A fitted model's guesses for materials that may not exist.

compound, symmetry, case, theory, E_m [eV]
Sc2SiGeO7, P21/m, "diffusion of interstitial oxygen, ion charge: 2, path: the easiest", ML-r²SCAN on a learned potential's paths, 0.87
lanthanum monotelluride (LaTe), P63/mmc, "diffusion of interstitial lanthanum, path: the easiest", ML-r²SCAN on a learned potential's paths, 0.73
Sr2Zr4TiSiO14, Pm-3m, "Sr migration by the vacancy mechanism, charge: 2, path: the easiest", ML-HSE06 on a learned potential's paths, 3.11
zirconium mononitride (ZrN), P63/mmc, "nitrogen vacancy diffusion, path: the easiest", ML-r²SCAN on a learned potential's paths, 3.33
Zr2InN, P63/mmc, "N migration by the interstitial mechanism, path: the easiest", ML-r²SCAN on a learned potential's paths, 1.23
NiY2O4, Cmce, "nickel vacancy diffusion, ion charge: 2, path: the easiest", ML-r²SCAN+U on a learned potential's paths, 3.69
Sn4Ta13BC10, Pmmn, "carbon vacancy diffusion, path: the easiest", ML-r²SCAN on a learned potential's paths, 2.86
Co15Al26La2Li2, P2/c, "aluminum vacancy diffusion, path: the easiest", ML-r²SCAN on a learned potential's paths, 0.93
C8H12N2O6, P21/c, "diffusion of interstitial carbon, ion charge: 2, path: the easiest", ML-HSE06 on a learned potential's paths, 0.76
yttrium (Y), Im-3m, "yttrium vacancy diffusion, path: the easiest", ML-r²SCAN on a learned potential's paths, 0.41
Sn9Ni4La3CaGe3, Cmmm, "germanium vacancy diffusion, path: the easiest", ML-r²SCAN on a learned potential's paths, 1.48
HgNaSI, Pmma, "sodium vacancy diffusion, ion charge: 1, path: the easiest", ML-r²SCAN+rVV10 on a learned potential's paths, 0.33
lanthanum orthotantalate (LaTaO4), C2/c, "oxygen vacancy diffusion, ion charge: -2, path: the easiest", ML-r²SCAN on a learned potential's paths, 0.54
RaY2S4, Pnma, "Ra migration by the interstitial mechanism, charge: 2, path: the easiest", ML-r²SCAN on a learned potential's paths, 1.01
dipotassium disulfide (KS), Pnnm, "sulfur vacancy diffusion, ion charge: -2, path: the easiest", ML-r²SCAN on a learned potential's paths, 0.74
titania (TiO2), Pbca, "oxygen vacancy diffusion, ion charge: -2, path: the easiest", ML-HSE06 on a learned potential's paths, 1.02
Be4OSe3, P-43m, "beryllium vacancy diffusion, ion charge: 2, path: the easiest", ML-HSE06 on a learned potential's paths, 1.25
calcium hafnium oxide (CaHfO3), Pnma, "oxygen vacancy diffusion, ion charge: -2, path: the easiest", ML-HSE06 on a learned potential's paths, 0.60
CdAg2SiSe2O2, C2, "diffusion of interstitial silver, ion charge: 1, path: the easiest", ML-r²SCAN on a learned potential's paths, 0.03
Zr3Pb2O8, C2/m, "diffusion of interstitial lead, ion charge: 2, path: the easiest", ML-r²SCAN+rVV10 on a learned potential's paths, 0.51
Sc3SeS3, I4132, "S migration by the vacancy mechanism, path: the easiest", ML-r²SCAN on a learned potential's paths, 2.17
Ir2GaBiS6, P21/m, "bismuth vacancy diffusion, ion charge: 1, path: the easiest", ML-HSE06 on a learned potential's paths, 1.88
Pr2CaO4, C2, "calcium vacancy diffusion, ion charge: 2, path: the easiest", ML-r²SCAN on a learned potential's paths, 1.31
ZrInCuS3, P21/m, "diffusion of interstitial zirconium, ion charge: 1, path: the easiest", ML-r²SCAN+rVV10 on a learned potential's paths, 1.41
FeSiS3, P21/c, "diffusion of interstitial iron, ion charge: 2, path: the easiest", ML-HSE06 on a learned potential's paths, 0.98
Sc4SrO7, C2/c, "strontium vacancy diffusion, ion charge: 2, path: the easiest", ML-HSE06 on a learned potential's paths, 2.32
Ti7AlAs8, Fm-3m, "arsenic vacancy diffusion, path: the easiest", ML-r²SCAN on a learned potential's paths, 1.97
Co3As, Cmcm, "arsenic vacancy diffusion, path: the easiest", ML-r²SCAN on a learned potential's paths, 1.07
CoPdGe2, Pmc21, "Ge migration by the interstitial mechanism, path: the easiest", ML-r²SCAN on a learned potential's paths, 0.53
AlZn2LiTe4, I-42m, "diffusion of interstitial lithium, ion charge: 2, path: the easiest", ML-HSE06 on a learned potential's paths, 0.38
copper silver sulfide (AgCuS), Pnma, "diffusion of interstitial silver, ion charge: 1, path: the easiest", ML-r²SCAN on a learned potential's paths, 0.03
beryllium selenide (BeSe), F-43m, "diffusion of interstitial beryllium, ion charge: 2, path: the easiest", ML-r²SCAN on a learned potential's paths, 0.55